At the ML-DD-RSH-CAM level, a Pm_Ba center in BaAuSF (space group No. 67) (remark: further charges may be stable; 4f levels left out) shows a (1+/0) defect level above the top of the valence band of 2.58 eV.
According to ML-HSE06, an Y_S center in YAgP2S6 (space group No. 163) (remark: further charges may be stable) has a (1+/0) defect level above the top of the valence band of 1.68 eV.
According to ML-HSE06, an O_N center in YN (space group No. 136) (remark: further charges may be stable) has a (1+/0) defect level above the top of the valence band of 1.58 eV.
According to ML-r2SCAN+rVV10 with HSE06 band edges, F on Te's site in YCuTe2 (space group P3m1) (remark: further charges may be stable) has a (1+/0) defect level above the top of the valence band of 1.11 eV.
At the ML-HSE06 level, Ca vacancy in CaY2Te4 (space group C2/m) (remark: further charges may be stable) shows a (1+/0) defect level above the top of the valence band of 0.08 eV.
At the ML-HSE06 level, C on O's site in La7SbO12 (space group R-3) (remark: further charges may be stable) shows a (1+/0) defect level above the top of the valence band of 1.38 eV.
According to ML-HSE06, a Sr_i center in SrBiFeTiO6 (space group No. 4) (remark: further charges may be stable) has a (1+/0) defect level above the top of the valence band of 3.08 eV.
According to ML-HSE06, a F_W center in W3TeS5 (space group No. 8) (remark: further charges may be stable) has a (1+/0) defect level above the top of the valence band of 0.15 eV.
According to ML-HSE06, a W_Hf center in CaHfSi3O9 (space group No. 188) (remark: further charges may be stable) has a (1+/0) defect level above the top of the valence band of 3.54 eV.
According to ML-HSE06, a F_Se center in MgSe (space group No. 186) (remark: further charges may be stable) has a (1+/0) defect level above the top of the valence band of 3.01 eV.
At the ML-DD-RSH-CAM level, a H_i center in PdS (space group No. 84) (remark: further charges may be stable) shows a (1+/0) defect level above the top of the valence band of 0.80 eV.
According to ML-r2SCAN with HSE06 band edges, a Fe_Mg center in Mg2ZrSiP4 (space group No. 82) (remark: further charges may be stable) has a (1+/0) defect level above the top of the valence band of 0.57 eV.
At the ML-r2SCAN with HSE06 band edges level, interstitial Cu in LaVO4 (space group P21/c) (remark: further charges may be stable) shows a (1+/0) defect level above the top of the valence band of 3.94 eV.
According to ML-r2SCAN+rVV10 with HSE06 band edges, interstitial H in WMoS4 (space group Amm2) (remark: further charges may be stable) has a (1+/0) defect level above the top of the valence band of 0.97 eV.
According to ML-r2SCAN with HSE06 band edges, a Sn_Se center in SnGeSe3 (space group No. 14) (remark: further charges may be stable) has a (1+/0) defect level above the top of the valence band of 0.48 eV.
At the ML-r2SCAN with HSE06 band edges level, Sb on Ge's site in CaGe2O5 (space group Pbam) (remark: further charges may be stable) shows a (1+/0) defect level above the top of the valence band of 4.40 eV.
According to ML-DD-RSH-CAM, a Vac_N center in Zn2VN3 (space group No. 36) (remark: further charges may be stable) has a (1+/0) defect level above the top of the valence band of 1.64 eV.
At the ML-DD-RSH-CAM level, a N_O center in lithium niobite (LiNbO2) (remark: further charges may be stable) shows a (1+/0) defect level above the top of the valence band of 0.05 eV.
According to ML-DD-RSH-CAM, a Cr_O center in P2O5 (space group No. 62) (remark: further charges may be stable) has a (1+/0) defect level above the top of the valence band of 4.79 eV.
At the ML-HSE06 level, a Se_Hg center in CaHg3Se4 (space group No. 215) (remark: further charges may be stable) shows a (1+/0) defect level above the top of the valence band of 0.43 eV.
At the ML-r2SCAN with HSE06 band edges level, a N_O center in MgCO3 (space group No. 167) (remark: further charges may be stable) shows a (1+/0) defect level above the top of the valence band of 1.07 eV.
According to ML-r2SCAN+rVV10 with HSE06 band edges, a S_i center in NaLi5TiCu2S8 (space group No. 38) (remark: further charges may be stable) has a (1+/0) defect level above the top of the valence band of 0.51 eV.
At the ML-HSE06 level, a Cl_O center in Ca2BiO2(AsO4) (space group No. 36) (remark: further charges may be stable) shows a (1+/0) defect level above the top of the valence band of 3.12 eV.
At the ML-HSE06 level, a Cl_S center in GeS2 (space group No. 14) (remark: further charges may be stable) shows a (1+/0) defect level above the top of the valence band of 2.10 eV.
At the ML-HSE06 level, S on Si's site in SiC (space group P3m1) (remark: further charges may be stable) shows a (1+/0) defect level above the top of the valence band of 2.12 eV.
According to ML-HSE06, Al on Cd's site in Cd2ZnSe3 (space group Imm2) (remark: further charges may be stable) has a (1+/0) defect level above the top of the valence band of 1.71 eV.
At the ML-HSE06 level, Cr on Ti's site in Sr2Ti3O8 (space group C2/m) (remark: further charges may be stable) shows a (1+/0) defect level above the top of the valence band of 1.54 eV.
At the ML-HSE06 level, a Ge_Cu center in Cu2MgGeSe4 (space group No. 121) (remark: further charges may be stable) shows a (1+/0) defect level above the top of the valence band of 1.17 eV.
According to ML-r2SCAN with HSE06 band edges, a Nd_Mg center in MgGa2C2 (space group No. 64) (remark: further charges may be stable; 4f levels left out) has a (1+/0) defect level above the top of the valence band of 1.72 eV.
At the ML-HSE06 level, interstitial F in TaNbSe2F4 (space group Imma) (remark: further charges may be stable) shows a (1+/0) defect level above the top of the valence band of 0.32 eV.
At the ML-r2SCAN with HSE06 band edges level, a V_O center in La2PdSiO6 (space group No. 12) (remark: further charges may be stable) shows a (1+/0) defect level above the top of the valence band of 1.50 eV.
According to ML-HSE06, a F_O center in Sr2SiO4 (space group No. 14) (remark: further charges may be stable) has a (1+/0) defect level above the top of the valence band of 5.35 eV.